Estimates for ideal, clean interfaces

I4/mcm Ta2Ni(211) on P4/nmm LaCuOSe(100) was studied in surrogate r2SCAN+rVV10 (remark: this method failed a lab check: work of separation), where its work of separation (WoS) equals 2.44 J/m^2.